Surrogate-model predictions

alpha-Al2O3, zinc–cobalt defect pair (Zn(Al)–Co(i))
functional: ML-HSE06
remark: shallow levels aren't counted
(1-/2-) CTL above the VBM: 7.51 eV

rutile GeO2 (space group P42/mnm, No. 136), carbon–molybdenum defect pair (C(O)–Mo(Ge))
functional: ML-estimated HSE06
remark: shallow levels aren't counted
(0/1-) CTL above the VBM: 3.68 eV

ordered Hf0.5Zr0.5O2 (space group Pc, No. 7), scandium–sodium defect pair (Sc(Hf)–Na(i)), ordered alloy
functional: ML-predicted HSE06
remark: shallow levels aren't counted
(1+/0) CTL above the VBM: 0.53 eV

zinc-blende GaP, bromine–magnesium defect pair (Br(P)–Mg(Ga))
functional: ML-predicted HSE06
remark: shallow levels aren't counted
(1+/0) CTL above the VBM: 1.88 eV

monoclinic HfO2, phosphorus–tin defect pair (P(Hf)–Sn(Hf))
functional: ML-predicted HSE06
remark: shallow levels aren't counted
(1-/3-) CTL above the VBM: 4.55 eV

zinc-blende InP (space group F-43m, No. 216), zinc–carbon defect pair (Zn(In)–C(i))
functional: estimated HSE06
remark: shallow levels aren't counted
(0/1-) CTL above the VBM: 1.1 eV

rutile SnO2 (space group P42/mnm), C on O's site next to N on O's site
functional: surrogate HSE06
remark: shallow levels aren't counted
(5+/3+) CTL above the VBM: 1.2 eV

rhombohedral LaAlO3 (space group R-3c), Be on Al's site next to a vacancy of Al
functional: estimated HSE06
remark: shallow levels aren't counted
(3-/4-) CTL above the VBM: 1.4 eV

diamond cubic Si (space group Fd-3m), Se on Si's site next to interstitial F
functional: ML-HSE06
remark: shallow levels aren't counted
(1+/0) CTL above the VBM: 1.11 eV

wurtzite AlN (space group P63mc), S on N's site next to Sn on Al's site
functional: ML-estimated HSE06
remark: shallow levels aren't counted
(0/1-) CTL above the VBM: 5.41 eV

ZnGaInO4 (space group P2/m, No. 10), iron–tin defect pair (Fe(In)–Sn(Zn)), ordered alloy
functional: surrogate HSE06
remark: shallow levels aren't counted
(2+/1+) CTL above the VBM: 1.9 eV

cubic BN, niobium–silicon defect pair (Nb(B)–Si(B))
functional: ML-HSE06
remark: shallow levels aren't counted
(3+/2+) CTL above the VBM: 1.94 eV

4H-SiC (space group P63mc, No. 186), arsenic–calcium defect pair (As(Si)–Ca(C))
functional: estimated HSE06
remark: shallow levels aren't counted
(0/1-) CTL above the VBM: 1.75 eV

beta-Ga2O3 (space group C2/m), C on O's site next to Fe on Ga's site
functional: estimated HSE06
remark: shallow levels aren't counted
(5+/4+) CTL above the VBM: 0.83 eV

B1 MgO, carbon–titanium defect pair (C(O)–Ti(Mg))
functional: ML-predicted HSE06
remark: shallow levels aren't counted
(4+/2+) CTL above the VBM: 1.33 eV

alpha-quartz SiO2 (space group P3221, No. 154), gallium–selenium defect pair (Ga(Si)–Se(O))
functional: ML-estimated HSE06
remark: shallow levels aren't counted
(0/1-) CTL above the VBM: 3.17 eV